Surrogate-model predictions for materials that may not exist:

[ML-r2SCAN, quasi-harmonic to first order] CaLa₃N (Pm-3m, #221): mean linear thermal expansion coefficient at 300 K from r2SCAN = 10.1 ppm/°C
[ML-r2SCAN, quasi-harmonic to first order] RbBeRuWO7 (R-3m): mean linear thermal expansion coefficient at 300 K from r2SCAN = 7.1 ppm/°C
[ML-r2SCAN, quasi-harmonic to first order] Sc₄SnSb₃Pd₅Pt₁₅ (P4₂/mmc, #131): mean linear thermal expansion coefficient at 300 K from r2SCAN = 10.3 ppm/°C
[ML-r2SCAN+rVV10] Mg₂SbSe (P222₁, #17): direction-averaged coefficient of linear thermal expansion (CLTE) at 300 K = 9.2 ppm/°C
[ML-r2SCAN] V₁₂NiSn₃ (Pmmm, #47): direction-averaged coefficient of linear thermal expansion (CLTE) at 300 K = 9.4 ppm/°C
[ML-r2SCAN, quasi-harmonic to first order] Ba₂Ge₃O₈ (C2/m, #12): mean linear thermal expansion coefficient at 300 K from r2SCAN = 9.5 ppm/°C
[ML-r2SCAN] Ba₄Ho₉ZnGa₁₂ (Immm, #71): direction-averaged coefficient of linear thermal expansion (CLTE) at 300 K = 14.6 ppm/°C
[ML-r2SCAN] Sb₂N (P-3m1, #164): direction-averaged coefficient of linear thermal expansion (CLTE) at 300 K = 17.5 ppm/°C
[ML-r2SCAN, quasi-harmonic to first order] Ni6Zn2B (Fm-3m): mean linear thermal expansion coefficient at 300 K from r2SCAN = 12.0 ppm/°C
[ML-r2SCAN, quasi-harmonic to first order] Sc3Al14InN18 (P21): mean linear thermal expansion coefficient at 300 K from r2SCAN = 3.2 ppm/°C
[ML-r2SCAN, quasi-harmonic to first order] Mo₂SiC (P6₃/mmc, #194): mean linear thermal expansion coefficient at 300 K from r2SCAN = 7.5 ppm/°C
[ML-r2SCAN] MoPt3Si4 (Pnma): direction-averaged coefficient of linear thermal expansion (CLTE) at 300 K = 7.8 ppm/°C